{"formula": "Ba2ZnSi", "sg": "P21/m", "case": "(100) face", "xc": "ML-BEEF-vdW, on RPBE's structures", "adsorption energy of H by BEEF-vdW [eV]": -0.44}
{"formula": "V2Al3C", "sg": "P63/mmc", "case": "(10-10) face", "xc": "ML-RPBE", "adsorption energy of O by RPBE [eV]": -1.65}
{"formula": "Cu3GeTe4", "sg": "I-42m", "case": "(102) surface", "xc": "ML-r2SCAN", "adsorption energy of CO by r2SCAN [eV]": -0.57}
{"formula": "Co5B16", "sg": "Pmma", "case": "(012) surface", "xc": "an ML model of the study of adsorption in HSE06 (starting from r2SCAN+rVV10's structures)", "adsorption energy of CO by HSE06 [eV]": -1.67}
{"formula": "TlNbO(P2O7)", "sg": "P21/c", "case": "(11-1) face", "xc": "ML-RPBE", "adsorption energy of HCOO by RPBE [eV]": 0.13}
{"formula": "LaNi2Hf5", "sg": "Immm", "case": "(100) face", "xc": "ML-r2SCAN", "adsorption energy of F by r2SCAN [eV]": -3.09}
{"formula": "CuGdCoWO6", "sg": "P21", "case": "(001) face", "xc": "an ML model of the study of adsorption in HSE06 (starting from r2SCAN+rVV10's structures)", "adsorption energy of CO by HSE06 [eV]": -0.95}
{"formula": "Fe3Cu9Pt8", "sg": "C2/m", "case": "(710) face", "xc": "ML-RPBE", "adsorption energy of H by RPBE [eV]": -0.39}
{"formula": "ErNi4P2", "sg": "P42/mnm", "case": "(211) surface", "xc": "ML-r2SCAN", "adsorption energy of F by r2SCAN [eV]": -1.79}
{"formula": "Sc3Pt2Zn2", "sg": "I4/mmm", "case": "(110) face", "xc": "ML-RPBE", "adsorption energy of H by RPBE [eV]": -0.58}
{"formula": "LuNiGe", "sg": "Pnma", "case": "(001) face", "xc": "ML-RPBE", "adsorption energy of C by RPBE [eV]": 2.18}
{"formula": "Fe2As3P", "sg": "Pm", "case": "(101) face", "xc": "an ML model of the study of adsorption in HSE06+D4 (starting from r2SCAN+rVV10's structures)", "adsorption energy of H by HSE06+D4 [eV]": -0.60}
{"formula": "NiNb2As", "sg": "Cmcm", "case": "(010) surface", "xc": "ML-RPBE", "adsorption energy of S by RPBE [eV]": -1.82}
{"formula": "Fe3Ir3Pd2", "sg": "Pmm2", "case": "(010) face", "xc": "ML-RPBE", "adsorption energy of OH by RPBE [eV]": 0.31}
{"formula": "Mg5Pd", "sg": "Pbam", "case": "(041) face", "xc": "ML-RPBE", "adsorption energy of OH by RPBE [eV]": -1.56}
{"formula": "Ta3W2O12", "sg": "Pbcn", "case": "(011) face", "xc": "ML-RPBE", "adsorption energy of H by RPBE [eV]": -0.40}
{"formula": "SmPd5Si", "sg": "P4/mmm", "case": "(001) face", "xc": "ML-RPBE", "adsorption energy of O by RPBE [eV]": -0.38}
{"formula": "W3Se4", "sg": "P-1", "case": "(01-1) surface", "xc": "ML-r2SCAN", "adsorption energy of H by r2SCAN [eV]": 0.06}
{"formula": "Ce2NiS4", "sg": "P21/m", "case": "(012) face", "xc": "an ML model of the study of adsorption in HSE06+D4 (starting from r2SCAN's structures)", "adsorption energy of H by HSE06+D4 [eV]": -0.31}
{"formula": "Zn2Hf3Ge4", "sg": "P21/c", "case": "(100) face", "xc": "ML-RPBE", "adsorption energy of H by RPBE [eV]": 0.00}
{"formula": "BaSrO2", "sg": "R-3m", "case": "(10-11) face", "xc": "an ML model of the study of adsorption in HSE06+D4 (starting from r2SCAN's structures)", "adsorption energy of CO by HSE06+D4 [eV]": -0.98}
{"formula": "ZrTiN2", "sg": "R-3m", "case": "(10-14) face", "xc": "ML-RPBE", "adsorption energy of CO by RPBE [eV]": -0.57}
{"formula": "Ni2AlB2", "sg": "Cmmm", "case": "(010) face", "xc": "ML-RPBE", "adsorption energy of H by RPBE [eV]": -0.13}
{"formula": "FeNi6Zn", "sg": "Fm-3m", "case": "(331) face", "xc": "ML-RPBE", "adsorption energy of H by RPBE [eV]": -0.50}